Surrogate-model predictions

Crystal  Method  Remark  Result
Im-3m Na(110) on Fm-3m PbF2(110)  ML-estimated r2SCAN+rVV10  this method failed a lab check: work of separation  work of separation (WoS) 0.61 J m-2
cubic Sc<sub>3</sub>InN(100) covered by cubic Cu<sub>3</sub>Au(111)  ML-estimated r2SCAN+rVV10  -  work of separation (WoS) 2.77 J m-2
tetragonal VNi<sub>3</sub>(112) covered by hexagonal MoC(10-10)  ML-estimated r2SCAN+rVV10  -  work of separation (WoS) 5.47 J m-2
cubic TiW(100) [bcc (100)] covered by tetragonal MnPt(001)  ML-estimated r2SCAN+rVV10  -  work of separation (WoS) 4.25 J m-2
Pm-3n W(110) on F-43m TiNiSn(110)  ML-estimated r2SCAN+rVV10  this method failed a lab check: work of separation  work of separation (WoS) 4.11 J m-2
monoclinic MnPS<sub>3</sub>(001) covered by cubic Cr(100)  ML-estimated r2SCAN+rVV10  this method failed a lab check: work of separation  work of separation (WoS) 2.33 J m-2
P63/mmc Hf2S(0001) on Cmcm CrB(111)  ML-estimated r2SCAN+rVV10  -  work of separation (WoS) 4.61 J m-2
Fd-3m ZrMo2(110) on I4/m Zr5Te4(100)  ML-estimated r2SCAN+rVV10  -  work of separation (WoS) 2.02 J m-2
orthorhombic KAs(010) covered by rhombohedral PtCoO<sub>2</sub>(01-12)  ML-estimated r2SCAN+rVV10  this method failed a lab check: work of separation  work of separation (WoS) 0.65 J m-2
tetragonal CaHBr(001) covered by orthorhombic CaH<sub>2</sub>(011)  ML-estimated r2SCAN+rVV10  -  work of separation (WoS) 0.25 J m-2
Pnma Pt2Ge3(001) on Pm-3m LaSn3(100)  ML-estimated r2SCAN+rVV10  -  work of separation (WoS) 1.84 J m-2
P63/mmc Zn(10-10) on Pnma Ni2Si(101)  ML-estimated r2SCAN+rVV10  -  work of separation (WoS) 2.62 J m-2
Be(0001) on NiSi2(111) (fluorite structure)  ML-estimated r2SCAN+rVV10  this method has passed no lab check, and failed one on pairs that react  interfacial cleavage energy 2.1 J m-2
Pm-3m HoHg(111) on P63/mmc MoSe2(0001)  ML-estimated r2SCAN+rVV10  this method failed a lab check: work of separation  work of separation (WoS) 1.32 J m-2
cubic HoHg(100) covered by hexagonal Ti<sub>3</sub>AlC<sub>2</sub>(0001)  ML-estimated r2SCAN+rVV10  -  work of separation (WoS) 3.28 J m-2
cubic NaCl(100) covered by cubic OsSi(110)  ML-estimated r2SCAN+rVV10  -  work of separation (WoS) 0.36 J m-2
interface between Rh(111) and SiC(110) (zinc blende structure)  ML-estimated r2SCAN+rVV10  this method failed its lab check  interfacial cleavage energy 4.02 J m-2
tetragonal Sn(101) covered by hexagonal Ti<sub>2</sub>GaN(10-11)  ML-estimated r2SCAN+rVV10  -  work of separation (WoS) 2.01 J m-2
Pm-3n W(100) on Pnma SrNbO3(101)  ML-estimated r2SCAN+rVV10  -  work of separation (WoS) 3.21 J m-2
P-6m2 MoP(0001) on P63/mmc Hf(10-11)  ML-estimated r2SCAN+rVV10  -  work of separation (WoS) 5.26 J m-2
Fm-3m Pd(100) on Pbcn W2C(010)  ML-estimated r2SCAN+rVV10  -  work of separation (WoS) 4.67 J m-2
interface between Ce(001) and WSi-terminated W<sub>5</sub>Si<sub>3</sub>(110) (W5Si3 structure)  ML-estimated r2SCAN+rVV10  this method has passed no lab check, and failed one on pairs that react  interfacial cleavage energy 3.36 J m-2
trigonal Ac<sub>2</sub>O<sub>3</sub>(0001) covered by monoclinic NbSb<sub>2</sub>(10-1)  ML-estimated r2SCAN+rVV10  this method failed a lab check: work of separation  work of separation (WoS) 0.95 J m-2
Fd-3m YIr2(100) on P63/mmc MoS2(0001)  ML-estimated r2SCAN+rVV10  this method failed a lab check: work of separation  work of separation (WoS) 1.45 J m-2